Output of a DFT surrogate for materials that may not exist

Compound & Space group & System & Method & Remark & Result \\
\hline
Ba2HgTeO6 & C2/m & - & ML-r2SCAN & - & formation energy from the elements -1.91 eV/atom \\
Ti3AlN & Pm-3m & - & ML-r2SCAN & without LO-TO splitting & highest phonon wavenumber at q = 0 (without LO–TO splitting) 619 cm⁻¹ \\
interface of β-In0.5Al1.5O3 with β-In0.25Al0.75GaO3, (−201) orientation, at the in-plane lattice constant of β-Ga2O3 & - & - & an ML model of a dielectric-dependent hybrid+SOC & this method failed a lab check & Ec(β-Al0.75In0.25GaO3) - Ec(β-Al1.5In0.5O3) -0.49 eV \\
P4/mmm CoPt(100) on Fm-3m NaBr(100) & - & - & ML-r2SCAN+rVV10 with HSE06 band edges & this method failed a lab check & ΦBn 1.86 eV \\
CdTi2O5 & Pbam & - & ML-r2SCAN & - & static k value 39.9 \\
Li(NH3)I & Cmc21 & (110) facet & ML-r2SCAN & - & ionisation energy 6.12 eV \\
RbNbBr3Cl3 & R3m & - & ML-r2SCAN+rVV10 & - & electron effective mass m* 1.98 m_e \\
CaAu11Al & C2/m & (110) facet & ML-RPBE & - & energy of hydrogen adsorption with the revised Perdew–Burke–Ernzerhof (RPBE) functional 0.01 eV \\
Sr8Cr3N8 & P212121 & (010) facet & ML-r2SCAN & - & ionisation energy 2.22 eV \\
Ba4Ga3 & R-3m & - & ML-r2SCAN+rVV10 & - & B0 21.3 GPa \\
LaFe12Ge6 & R-3m & - & ML-r2SCAN & - & ωp 2.84 eV \\
CaMn4O8 & C2/m & at 300 K & ML-r2SCAN+U & - & isotopically pure κph 12.2 W/(m K) \\
C12H8BrFO & P-1 & - & ML-r2SCAN & - & directionally averaged lattice thermal conductivity κl at 300 K for a monoisotopic composition (Peierls–Boltzmann equation, r2SCAN) 1.44 W/(m K) \\
Au (111)/1L-WSi2N4 contact & - & - & ML-r2SCAN+rVV10 & - & unrelaxed separation energy per unit area 0.49 J m⁻² \\
Os4Al6Sb11Te9 & Pm & (110) surface & ML-RPBE & - & energy of adsorption of OOH (GGA-RPBE) 3.06 eV \\
CuAlSi2O6 & C2/c & Al vacancy, in the growth that favours it most & ML-r2SCAN with HSE06 band edges & further charges may be stable & ΔHf (EF = E_VBM + Eg/2) 0.54 eV \\